Surrogate-model predictions

tetragonal NiSi3P4 (102)/β-TeO3 (01-12) interface / estimated r2SCAN+rVV10 / work of separation 2.97 J/m²
orthorhombic Fe3Al2Si4 (001)/orthorhombic NaAlF4 (010) interface / estimated r2SCAN+rVV10 (remark: this method failed a lab check: work of separation) / work of separation 0.43 J/m²
D0a TaNi3 (010)/bcc Na (110) interface / estimated r2SCAN+rVV10 / work of separation 1.68 J/m²
P63/mmc AuSn(10-11) on P63/mmc ScTe(10-10) / estimated r2SCAN+rVV10 / work of separation 0.78 J/m²